{"compound": "Bi3AlO6", "space_group": "Cmc2_1", "method": "ML-HSE06", "estimated E_g [eV]": 3.67}
{"compound": "Cd2Ge2SbAs3", "space_group": "C2", "method": "ML-r2SCAN", "ΔH_f [eV/atom]": -0.09}
{"compound": "amorphous ZrO2 covered by SiNb", "method": "ML-r2SCAN", "remark": "a learned potential made the glass", "unrelaxed W_sep [J/m²]": 1.77}
{"compound": "non-crystalline In0.65Si0.24Ga0.11O1.62", "method": "ML-r2SCAN+rVV10", "remark": "a learned potential made the glass", "formation energy per atom [eV/atom]": -2.12}
{"compound": "MgGa2SiAs4", "space_group": "P-42m", "method": "ML-r2SCAN and r2SCAN+rVV10", "ε(0)": 12.5}
{"compound": "LaSi2Ni6Pt6", "space_group": "Imma", "method": "ML-r2SCAN", "plasma energy [eV]": 2.89}
{"compound": "InIr3PdPt3", "space_group": "Imm2", "system": "Pt–In antisite pair, charge: 0", "method": "ML-r2SCAN", "E_f (close antisite pair) [eV]": 0.07}
{"compound": "amorphous SiO2/HfO2 with an oxide layer of 75% Be and 25% Sn", "method": "ML-r2SCAN", "remark": "a learned potential made the glass; this method failed a lab check; the HfO2 is largely crystalline", "V_th shift [V]": 0.064}
{"compound": "CsKCuPO4", "space_group": "P2_1/c", "method": "ML-HSE06", "ε(0)": 7.0}
{"compound": "Tm(0001)/Mg3P2(100)", "method": "ML-r2SCAN+rVV10 with HSE06 band edges", "remark": "this method failed a lab check; 4f levels left out", "electron Schottky barrier [eV]": 0.36}
{"compound": "AlPbH3", "space_group": "P-31m", "system": "(10-11) surface, from the bulk band edges", "method": "ML-HSE06", "ionization energy [eV]": 4.94}
{"compound": "SrAl(BO3)F2", "space_group": "P-62c", "system": "aluminum-site beryllium, in the growth environment that most promotes this defect", "method": "ML-r2SCAN with HSE06 band edges", "remark": "further charges may be stable", "defect formation energy E^f for a mid-gap Fermi level [eV]": 0.54}